A fitted model's guesses for materials that may not exist

Task: estimate the ML-r²SCAN+rVV10 result for monoclinic C$_{9}$H$_{16}$O$_{5}$ in P2$_{1}$, monoclinic.
Answer: G-modulus 7.0 GPa